Task: estimate the ML-DFT-r2SCAN result for GeCo₅Ga₄ in P2₁/m, no. 11.
Answer: reflectance (450 nm) 40.8 %

Q: What does ML-DFT-r2SCAN give for Y₇AsRh₈Au₂ in Imm2, no. 44?
A: The reflectance (450 nm) is 45.1 %.

Q: What does ML-DFT-r2SCAN give for SrNd₂Rh₄As₄ in Pmmm, no. 47?
A: The reflectance (450 nm) is 44.5 %.

Q: What does ML-DFT-r2SCAN give for Co2Rh2AsP in P4mm?
A: The reflectance (450 nm) is 47.8 %.

Task: estimate the ML-DFT-r2SCAN result for Pd₄AuIn in C2/m, no. 12.
Answer: reflectance (450 nm) 53.0 %

Task: estimate the ML-DFT-r2SCAN result for ZrPbS in P4/nmm, no. 129.
Answer: reflectance (450 nm) 45.9 %

Task: estimate the ML-DFT-r2SCAN result for Y2Sn3Fe2 in P-3c1.
Answer: reflectance (450 nm) 47.5 %

Task: estimate the ML-DFT-r2SCAN result for La₂PdIr₃Zn₄ in P-4m2, no. 115.
Answer: reflectance (450 nm) 56.0 %